Crystal; Functional; Remark; Modulus of elasticity [GPa]
glassy Zn₀.₅₄Si₀.₄₆O₁.₄₆; ML-r2SCAN+rVV10; a learned potential made the glass; 75